Task: estimate the ML-r2SCAN+rVV10 result for the trigonal Pr2O2Se (01-11)/tetragonal WSi2 (101) interface (remark: this method failed a lab check).
Answer: W_sep 1.2 J/m^2

Task: estimate the ML-r2SCAN+rVV10 with HSE06 band edges result for a cubic BaTe (100)/hexagonal YCuO2 (11-20) heterostructure.
Answer: valence band step from YCuO2 to BaTe 1.1 eV

Task: estimate the ML-HSEsol result for tetragonal Ag8Al8BaMg15Te32 (I-4).
Answer: predicted band gap Eg 2.5 eV

Q: What does ML-r2SCAN meta-GGA give for the (11-23) face of rhombohedral AlMn2Ru4Sn (R-3m)?
A: The work function φ is 4.4 eV.